All results below come from a machine-learned surrogate that estimates what the named method would give; none is a calculation or measurement. Some random noise has been added.

The ML-r²SCAN functional places the work of separation for Sb(0001) on rock salt-type NaCl(001) with 4.8 atoms/nm² of Cl trapped beneath the film (remark: not checked against measurements) at 0.04 J/m².
This section concerns NiAl(110) on Sc-terminated aluminium diboride-type ScB₂(112̄1) with 4.8 C atoms per square nanometre trapped beneath the film (remark: not checked against measurements), whose impurity-modified work of separation in ML-r²SCAN is 2.2 J/m².
With ML-r²SCAN, the work of separation (relaxed separated slabs minus the joined interface, per unit area, with the impurity on its preferred side) for Au(001)/β-YF3-type YF₃(111) with 5.0e14 S atoms per square centimetre between film and substrate (remark: not checked against measurements) is 0.02 J/m².
The ML-r2SCAN+rVV10 functional places the relaxed work of adhesion for the Ru(0001)/anti-CdI2-type Ta₂C(011̄2) interface with Zr at a coverage of 2/3 ML (remark: this method has passed no lab check, and failed one on pairs that react) at 4.3 J/m².
When Ti(0001)/FeB-type TiB(210) with 5.1 atoms/nm² of N between film and substrate (remark: not checked against measurements) is treated with ML-r²SCAN, the relaxed work of separation (cost per unit area of detaching the film, with the impurity on the more favourable face) is 3.7 J/m².
Question: For a film of Pd(001) on ZrO₂(110) (polar orthorhombic hafnia type) with 8.1 O atoms per square nanometre at the interface (remark: not checked against measurements), what is the separation energy per unit area (after relaxation, impurity kept on the side that minimizes the energy) in ML-r²SCAN? Answer: about 1.0 J/m².
Q: What is the ML-r2SCAN+rVV10 separation energy per unit area (after relaxation, impurity kept on the side that minimizes the energy) for In(101)/orthorhombic perovskite-type LaGaO₃(120) with S at a coverage of 2/3 ML between film and substrate (remark: this method failed a lab check: a work of adhesion's change between two substrates)? A: 1.01 J/m².
Our ML-r2SCAN+rVV10 estimate of the work of separation (relaxed, with the impurity staying on whichever surface gives the lower energy) for the Cu(111)/TiSi-terminated Mn5Si3-type Ti₅Si₃(101̄1) boundary decorated with 10.7 atoms/nm² of B (remark: this method has passed no lab check, and failed one on pairs that react) is 2.33 J/m².
Our ML-r²SCAN estimate of the relaxed separation energy per unit area for an overlayer of Cu(111) on lithium niobate-type LiTaO₃(101̄0) with 6.4e14 atoms/cm² of H at the buried interface (remark: not checked against measurements) is 0.2 J/m².
ML-r2SCAN+rVV10 puts the work of separation after relaxation for an interface holding Si at a coverage of 0.12 ML between Al(111) and MgB-terminated aluminium diboride-type MgB₂(101̄4) (remark: this method has passed no lab check, and failed one on pairs that react) at 1.8 J/m².
